Properties predicted by machine learning for known or invented materials (not first-principles results).

Bi₂MgSiO₆ (space group P2₁/c), H interstitial (Hᵢ) by an ML model of the study of a defect (r2SCAN, against HSE06's band edges) (remark: further charges may be stable) -> defect's formation energy in mid-gap, under the growth that favours it 1.04 eV
Fm3̄m rubidium fluoride (100)/Fm3̄m lithium sulfide (110) by ML-r2SCAN+rVV10 with HSE06 band edges -> valence offset (film less substrate) -3.79 eV
magnesium sulfide/Al₀.₈₇₅In₀.₁₂₅P heterojunction, strained to GaAs (001) by ML-HSE06+SOC (remark: this method failed a lab check) -> electron barrier from the first layer into the second -0.57 eV
BaSiSe₂(CN₂) (space group Cm) by ML-PBE0 -> electronic permittivity 3.56